Predictions of a model fitted to DFT for possibly hypothetical materials (not first-principles results):

[ML-r²SCAN+U] Li3V2Cu3F12 in P1 (remark: without LO-TO splitting): highest zone-center phonon = 572 cm-1
[ML-r²SCAN+U] PtO2N2 in R-3m (remark: without LO-TO splitting): highest zone-center phonon = 2307 cm-1
[ML-r²SCAN] MoO3 in Pnma (remark: without LO-TO splitting): highest zone-center phonon = 1027 cm-1
[ML-r²SCAN+U] CaMg7O8 in Fm-3m (remark: without LO-TO splitting): highest zone-center phonon = 635 cm-1
[ML-r²SCAN] SnCaO3 in C2/c (remark: without LO-TO splitting): highest zone-center phonon = 722 cm-1
[ML-r²SCANh] LaAcAs2O8 in P-1 (remark: without LO-TO splitting): highest zone-center phonon = 886 cm-1
[ML-HSE] Mo2LaRaO3Br3 in P1 (remark: without LO-TO splitting): highest zone-center phonon = 687 cm-1
[ML-r²SCAN] Al2ThCeSi4 in P-62m (remark: without LO-TO splitting): highest zone-center phonon = 413 cm-1
[ML-r²SCAN] Na2SiO3 in Cmc21 (remark: without LO-TO splitting): highest zone-center phonon = 1040 cm-1
[ML-r²SCAN] ZrW2O8 in P-31c (remark: without LO-TO splitting): highest zone-center phonon = 1037 cm-1
[ML-r²SCANh] Ga2TeS2 in I41md (remark: without LO-TO splitting): highest zone-center phonon = 391 cm-1
[ML-r²SCAN] IrEu2LiO6 in P21/c (remark: without LO-TO splitting): highest zone-center phonon = 686 cm-1
[ML-r²SCAN] Ga2LiNaTe4 in I-4 (remark: without LO-TO splitting): highest zone-center phonon = 293 cm-1
[ML-r²SCAN+rVV10] Cu2HgSiTe2Se2 in C2 (remark: without LO-TO splitting): highest zone-center phonon = 393 cm-1
[ML-r²SCAN] Cs2Se2O3·H2O in C2/m (remark: without LO-TO splitting): highest zone-center phonon = 3542 cm-1
[ML-r²SCAN] WY2O6 in P321 (remark: without LO-TO splitting): highest zone-center phonon = 846 cm-1
[ML-r²SCAN] NbGdO4 in I4/m (remark: without LO-TO splitting): highest zone-center phonon = 827 cm-1
[ML-r²SCAN+rVV10] AlGaAg2Te4 in I-4 (remark: without LO-TO splitting): highest zone-center phonon = 306 cm-1
[ML-r²SCAN+rVV10] Ba3Te2S in P-3m1 (remark: without LO-TO splitting): highest zone-center phonon = 185 cm-1
[ML-r²SCAN] KBiTe2 in Fd-3m (remark: without LO-TO splitting): highest zone-center phonon = 132 cm-1
[ML-r²SCAN+U] GaFeBa2O5 in Pnma (remark: without LO-TO splitting): highest zone-center phonon = 741 cm-1
[ML-r²SCAN+U] MoFeCuF6 in C2 (remark: without LO-TO splitting): highest zone-center phonon = 502 cm-1
[ML-r²SCAN] RbSbO2 in Pbcm (remark: without LO-TO splitting): highest zone-center phonon = 701 cm-1
[ML-r²SCAN+U] CdZn2B12S14O7 in P-1 (remark: without LO-TO splitting): highest zone-center phonon = 1438 cm-1
[ML-r²SCANh] HgCaGe2N4 in I-4 (remark: without LO-TO splitting): highest zone-center phonon = 808 cm-1
[ML-r²SCAN] C8H6BrN3O in P-1 (remark: without LO-TO splitting): highest zone-center phonon = 3194 cm-1
[ML-r²SCAN] Ag4Ba8Ge2Te3Se11 in P21/c (remark: without LO-TO splitting): highest zone-center phonon = 269 cm-1
[ML-r²SCAN] Zn2O3Li3 in R-3 (remark: without LO-TO splitting): highest zone-center phonon = 657 cm-1
[ML-r²SCAN] Ba4FeSi12Sn3O36 in P-1 (remark: without LO-TO splitting): highest zone-center phonon = 1137 cm-1
[ML-r²SCAN+rVV10] ZrMoAs2Se2 in I4/mmm (remark: without LO-TO splitting): highest zone-center phonon = 282 cm-1
[ML-r²SCAN+U] Ti3O5 in P2/c (remark: without LO-TO splitting): highest zone-center phonon = 728 cm-1
[ML-r²SCAN+U+rVV10] Zr2O5 in Pmmn (remark: without LO-TO splitting): highest zone-center phonon = 982 cm-1